Estimates, from a fitted model

% Fe1 Li1 S2: ML-estimated direct gap = 1.6 electron volts